Compound, Space group, System, Method, Remark, Result
CaY2Zn2O6, I4/mmm, "Ca and Y on each other's sites, charge: 0", ML-DFT (r2SCAN), -, energy to exchange two nearby atoms 0.39 eV
"melt-quenched amorphous MgO-La2O3 (33.3 mol% La2O3, balance MgO)", -, -, ML-DFT (r2SCAN), a learned potential made the glass, static dielectric constant 20.0
V2FeO6, Pbcn, "Fe vacancy diffusion, ion charge: 2, path: the easiest", ML-r2SCAN+U on a learned potential's paths, -, migration barrier 1.32 eV
La2NiSe, P2/m, (100) surface, ML-r2SCAN+rVV10, -, work function 3.30 eV